YScS3 (Ibca), interstitial Y
functional: ML-r²SCAN with HSE06 band edges
remark: further charges may be stable
(0/-) level relative to the valence band maximum: 2.7 eV

LaAlO3 (R-3c), Eu on La's site
functional: ML-HSE06 hybrid DFT
remark: further charges may be stable
(0/-) level relative to the valence band maximum: 3.2 eV

rhombohedral ordered Hg<sub>0.8</sub>Zn<sub>0.2</sub>Se (R3m), antisite Se on the Hg sublattice
functional: ML-HSE06 hybrid DFT
remark: further charges may be stable
(0/-) level relative to the valence band maximum: 0.6 eV

GaN (P63mc), Mg on Ga's site
functional: ML-r2SCAN meta-GGA
remark: further charges may be stable
(0/-) level relative to the valence band maximum: 0.3 eV

tetragonal AgCd<sub>2</sub>InSe<sub>4</sub> (I-42m), Ag vacancy
functional: ML-r²SCAN+rVV10 with HSE06 band edges
remark: further charges may be stable
(0/-) level relative to the valence band maximum: 0.0 eV

tetragonal AgCd<sub>2</sub>InS<sub>4</sub> (I-42m), Ag vacancy
functional: ML-HSE06 hybrid DFT
remark: further charges may be stable
(0/-) level relative to the valence band maximum: 0.1 eV

hexagonal aluminium arsenide (P6<sub>3</sub>mc), native As interstitial
functional: ML-r²SCAN with HSE06 band edges
remark: further charges may be stable
(0/-) level relative to the valence band maximum: 1.1 eV

orthorhombic cesium octahydridotriborate (Cmcm), H vacancy
functional: ML-DD-RSH-CAM
remark: further charges may be stable
(0/-) level relative to the valence band maximum: 7.2 eV